# Output of a DFT surrogate for known or invented materials

Compound & Symmetry & Case & Theory & Remark & Result \\
\hline
SrMoO₄ (strontium molybdate) & I4₁/a & copper-for-strontium substitution (Cu_Sr), in the growth limit that most favours this defect & ML-r2SCAN with HSE06 band edges & further charges may be stable & formation energy with Fermi level in mid gap 1.49 eV \\
Er2(SO4)3 & Pbcn & interstitial S, in the growth that favours it most & ML-r2SCAN with HSE06 band edges & further charges may be stable & formation energy with Fermi level in mid gap 4.47 eV \\
MgGa₂SiN₄ & I4̄2m & magnesium vacancy (V_Mg), in the growth limit that most favours this defect & ML-r2SCAN with HSE06 band edges & further charges may be stable & formation energy with Fermi level in mid gap 4.28 eV \\
Ag2CdSnSeS3 & Cm & Sr on Ag's site & an ML model of the study of a defect (r2SCAN+rVV10, against HSE06's band edges) & further charges may be stable & defect's formation energy in mid-gap, under the growth that favours it 1.15 eV \\
Ta₂O₅ (tantalum pentoxide) & Cm & phosphorus-for-oxygen substitution (P_O), in the growth limit that most favours this defect & ML-r2SCAN with HSE06 band edges & further charges may be stable & formation energy with Fermi level in mid gap 1.91 eV \\
Ba₃As₁₄ & P2₁/c & yttrium-for-arsenic substitution (Y_As), in the growth limit that most favours this defect & ML-r2SCAN+rVV10 with HSE06 band edges & further charges may be stable & formation energy with Fermi level in mid gap 2.29 eV \\
MgGa₂GeN₄ & I4̄2m & oxygen-for-nitrogen substitution (O_N), in the growth limit that most favours this defect & ML-r2SCAN with HSE06 band edges & further charges may be stable & formation energy with Fermi level in mid gap 0.88 eV \\
Na5Gd4Si4O16F & I-4 & Cr on Si's site, in the growth that favours it most & ML-r2SCAN with HSE06 band edges & further charges may be stable & formation energy with Fermi level in mid gap 0.67 eV \\
La₂TiO₅ & P3̄1m & hydrogen-for-oxygen substitution (H_O), in the growth limit that most favours this defect & ML-r2SCAN with HSE06 band edges & further charges may be stable & formation energy with Fermi level in mid gap -0.51 eV \\
ordered Mg₀.₅Cd₀.₅Te & Pmc2₁ & antisite magnesium on the cadmium sublattice (Mg_Cd), in the growth limit that most favours this defect & ML-r2SCAN+rVV10 with HSE06 band edges & further charges may be stable & formation energy with Fermi level in mid gap -0.01 eV \\
Mg₂BeCdSe₄ & I4̄2m & cobalt-for-magnesium substitution (Co_Mg), in the growth limit that most favours this defect & ML-r2SCAN+rVV10 with HSE06 band edges & further charges may be stable & formation energy with Fermi level in mid gap 0.18 eV \\
Sr2CO4 & Fddd & O vacancy, in the growth that favours it most & ML-r2SCAN with HSE06 band edges & further charges may be stable & formation energy with Fermi level in mid gap 1.59 eV \\
Rb₂Mn₃O₄ & C2/c & lithium interstitial (Liᵢ) & an ML model of the study of a defect (r2SCAN, against HSE06's band edges, with one trapped carrier's self-interaction removed) & further charges may be stable & defect's formation energy in mid-gap, under the growth that favours it 1.09 eV \\
Al₂S₃ (aluminum sulfide) & Imm2 & chromium-for-aluminum substitution (Cr_Al), in the growth limit that most favours this defect & ML-r2SCAN with HSE06 band edges & further charges may be stable & formation energy with Fermi level in mid gap 1.03 eV \\
BaYCuTe₃ & Cmcm & cobalt-for-copper substitution (Co_Cu), in the growth limit that most favours this defect & ML-r2SCAN+rVV10 with HSE06 band edges & further charges may be stable & formation energy with Fermi level in mid gap 0.51 eV \\
ordered ZnTe₀.₇₅Se₀.₂₅ & P4̄3m & hydrogen interstitial (Hᵢ) & an ML model of the study of a defect (r2SCAN+rVV10, against HSE06's band edges) & further charges may be stable & defect's formation energy in mid-gap, under the growth that favours it 2.13 eV \\